Estimates for ideal, clean interfaces

Pm-3m ZrRu(100) on P63/mmc WS2(0001) by estimated r²SCAN+rVV10 (remark: this method failed a lab check: work of separation) -> work of separation 1.9 J/m²
orthorhombic TiGe2(010) on a tetragonal FeGa3(001) substrate by estimated r²SCAN+rVV10 (remark: this method failed a lab check: work of separation) -> work of separation 2.29 J/m²
tetragonal Zr3GeO8(001) on a tetragonal Ag2BaGeS4(001) substrate by estimated r²SCAN+rVV10 -> work of separation 0.56 J/m²
hexagonal Tc(10-10) on a rhombohedral KSmS2(0001) substrate by estimated r²SCAN+rVV10 (remark: this method failed a lab check: work of separation) -> work of separation 0.45 J/m²
Fm-3m BaO(100) on R-3m La2GeI2(0001) by estimated r²SCAN+rVV10 -> work of separation 0.32 J/m²
face-centered cubic Au(100) on a hexagonal BaAg5(10-10) substrate by estimated r²SCAN+rVV10 -> work of separation 2.2 J/m²
F-43m NiMnSb(110) on Pna21 BiInO3(100) by estimated r²SCAN+rVV10 (remark: this method failed a lab check: work of separation) -> work of separation 2 J/m²
Cmcm ZrSi2(001) on Pnma Ni2Ge(100) by estimated r²SCAN+rVV10 -> work of separation 3.22 J/m²
Co(0001) bonded to Ca-ended orthorhombic perovskite-structured CaZrO3(010) by estimated r²SCAN+rVV10 (remark: this method failed a lab check: a work of adhesion's change between two substrates) -> work of separation 1.16 J/m²
cubic LaSe(100) on a MAX-phase V2GaC(0001) substrate by estimated r²SCAN+rVV10 -> work of separation 2.16 J/m²
D88 Ti5Si3(0001) on an A15 Nb3Au(111) substrate by estimated r²SCAN+rVV10 -> work of separation 4.55 J/m²
Fm-3m Co2MnGe(100) on Fm-3m NaF(100) by estimated r²SCAN+rVV10 (remark: this method failed a lab check: work of separation) -> work of separation 0.61 J/m²
In(101) bonded to Ga2O3(11−20) (corundum type) by estimated r²SCAN+rVV10 (remark: this method failed a lab check: a work of adhesion's change between two substrates) -> work of separation 0.79 J/m²
Sb(0001) bonded to zircon-structured YPO4(100) by estimated r²SCAN+rVV10 (remark: this method failed a lab check: a work of adhesion's change between two substrates) -> work of separation 0.33 J/m²
P-3m1 NiTe2(0001) on R-3m Bi(01-12) by estimated r²SCAN+rVV10 -> work of separation 0.54 J/m²
cubic ScSe(100) on a rhombohedral KYS2(10-11) substrate by estimated r²SCAN+rVV10 (remark: this method failed a lab check: work of separation) -> work of separation 0.41 J/m²
CuAu-type NbIr(110) on a cubic CsAu(110) substrate by estimated r²SCAN+rVV10 (remark: this method failed a lab check: work of separation) -> work of separation 1.48 J/m²
ε-GaSe(0001) on an orthorhombic BaAu2P4(001) substrate by estimated r²SCAN+rVV10 -> work of separation 0.24 J/m²
tetragonal MoSi2(101) on an α-Al(111) substrate by estimated r²SCAN+rVV10 -> work of separation 2.43 J/m²
cubic ScPd3(100) on a double perovskite Ca3WO6(001) substrate by estimated r²SCAN+rVV10 (remark: this method failed a lab check: work of separation) -> work of separation 2.15 J/m²
cubic NaCl(110) on a tetragonal ZnGeP2(101) substrate by estimated r²SCAN+rVV10 -> work of separation 0.45 J/m²
P63/mmc Ti2InN(10-10) on P42/mnm RuO2(100) by estimated r²SCAN+rVV10 -> work of separation 2.71 J/m²
Rh(111) bonded to rock salt-structured TiC(001) by estimated r²SCAN+rVV10 (remark: this method has passed no lab check, and failed one on pairs that react) -> work of separation 3.63 J/m²
orthorhombic HfSi(210) on a cubic MgS(100) substrate by estimated r²SCAN+rVV10 (remark: this method failed a lab check: work of separation) -> work of separation 1 J/m²
orthorhombic Nb2B3(010) on a β-Ta2N(10-10) substrate by estimated r²SCAN+rVV10 -> work of separation 3.99 J/m²
orthorhombic Mo2C(010) on a rhombohedral Ba3Nb2O8(0001) substrate by estimated r²SCAN+rVV10 (remark: this method failed a lab check: work of separation) -> work of separation 0.94 J/m²
Pm-3m ThRh3(110) on P4/nmm ThOS(001) by estimated r²SCAN+rVV10 (remark: this method failed a lab check: work of separation) -> work of separation 2.23 J/m²
hexagonal TaS2(0001) on an orthorhombic PdSi(101) substrate by estimated r²SCAN+rVV10 -> work of separation 1.17 J/m²
R-3m KHoS2(0001) on P4/nmm AgLaOS(001) by estimated r²SCAN+rVV10 -> work of separation 1.07 J/m²
CsCl-type PrMg(111) on an α-Al(111) substrate by estimated r²SCAN+rVV10 -> work of separation 2.21 J/m²
bcc Cr(110) on a monoclinic As2Se3(010) substrate by estimated r²SCAN+rVV10 (remark: this method failed a lab check: work of separation) -> work of separation 2.28 J/m²
Pnma Ir2Si(010) on R-3m RbSmO2(10-14) by estimated r²SCAN+rVV10 (remark: this method failed a lab check: work of separation) -> work of separation 1.3 J/m²